Estimates, from a fitted model

# ML-estimated band gap [eV]; ML-estimated room-temperature thermal conductivity [W m⁻¹ K⁻¹]; ML-estimated bulk modulus K [GPa]
Zn₀.₉₁Co₀.₀₉O: 3.3 11 140
ZnP2SO7: 6.6 2.2 51
Si0.96Ge0.04NCl (P4/nmm): 5.8 9 35
Na2HgTe2: 1.4 0.55 22
S₅GeB₇Br: 2.7 15 40
CsPSe₅.₇Te₀.₃: 2.0 0.48 14
Ag₂Ga₂In₂S₇: 2.5 1.0 47
Ca₀.₃Zn₀.₇Se: 2.8 1.7 51